Estimates from a network trained on simulations for possibly hypothetical materials (not simulated directly)

crystal & method & remark & E$_{c}$ − E$_{F}$ at the interface [eV] \\
\hline
1L α-In$_{2}$Se$_{3}$ (octahedral In down)/Mo(110) & ML-r2SCAN+rVV10 with HSE06 band edges & this method failed a lab check & 0.2 \\
1L antimonene/NiAl(110) & ML-r2SCAN+rVV10 with HSE06 band edges & this method failed a lab check & 0.7 \\
monolayer ZrNCl on Pt(111) & ML-r2SCAN+rVV10 with HSE06 band edges & this method failed a lab check & 0.6 \\
1L ZrS$_{3}$/Pt(111) & ML-r2SCAN+rVV10 with HSE06 band edges & this method failed a lab check & 0.3 \\
monolayer SnS on Ca2N & ML-r2SCAN+rVV10 with HSE06 band edges & this method failed a lab check & 0.9 \\
1L ZrNCl/In(001) & ML-r2SCAN+rVV10 with HSE06 band edges & this method failed a lab check & 0.2 \\
monolayer h-BN on Ag(100) & ML-r2SCAN+rVV10 with HSE06 band edges & this method failed a lab check & 2.5 \\
1L GaSe/Bi(0001) & ML-r2SCAN+rVV10 with HSE06 band edges & this method failed a lab check & 0.6 \\
monolayer SnS on Pb(110) & ML-r2SCAN+rVV10 with HSE06 band edges & this method failed a lab check & 0.8 \\
1L ZrS$_{3}$/Pd(111) & ML-r2SCAN+rVV10 with HSE06 band edges & this method failed a lab check & 0.4 \\
1L SnS$_{2}$/TaSe$_{2}$ & ML-r2SCAN+rVV10 with HSE06 band edges & this method failed a lab check & 0.7 \\
monolayer WSi2N4 on IrTe2 & ML-r2SCAN+rVV10 with HSE06 band edges & this method failed a lab check & 2.0 \\
1L MoSSe (Se side down)/V(100) & ML-r2SCAN+rVV10 with HSE06 band edges & this method failed a lab check & 1.1 \\
1L WS$_{2}$/VTe$_{2}$ & ML-r2SCAN+rVV10 with HSE06 band edges & this method failed a lab check & 1.1 \\
1L BiOBr/Cd(10-10) & ML-r2SCAN+rVV10 with HSE06 band edges & this method failed a lab check & -0.4 \\
1L WSSe (Se side down)/Sn(100) & ML-r2SCAN+rVV10 with HSE06 band edges & this method failed a lab check & 1.0 \\